- Y5Fe6Co10P5C2 (Cmm2): ML-HSE06 predicted band gap 0.00 eV
- Pt(001) deposited on LiTaO3(11−20): ML-r2SCAN+rVV10 with HSE06 band edges electron barrier 2.04 eV
- KNaSr2Ir6Si6 (P4mm): ML-r2SCAN+rVV10 predicted band gap 0.00 eV
- zinc manganese oxide ZnMnO2 (C2): ML-r2SCAN+U mean linear thermal expansion at 300 K 3.6 ppm/K
- Fe4Si10Ni6P14Pt (P1): ML-r2SCAN shear modulus 112 GPa
- magnesium lead fluoride MgPbF6 (R-3): ML-r2SCAN mean electron mass 0.88 m_e
- europium silver tin sulfide EuAg2SnS4 (I222): ML-r2SCAN shear modulus 16.6 GPa
- bismuth cadmium selenide Bi2CdSe4 (R-3m): ML-r2SCAN mean electron mass 0.204 m_e